ML-DFT-r2SCAN gives metaboric acid (Cc) a static dielectric constant ε_0 of 6.27.
ML-DFT-r2SCAN predicts that a native C interstitial (Cᵢ) in cubic diamond (carbon) (remark: further charges may be stable) has an acceptor level (-/0) above E_v of 3.64 eV.
ML-DFT-r2SCAN gives Rh₂Sn on 4H-SiC(0001) a specific interface energy γ_i of 0.76 J/m^2.
ML-DFT-r2SCAN predicts that gold indium selenide (AuIn₅Se₈) (P-42m) has a conduction-band effective mass of 0.106 m_e.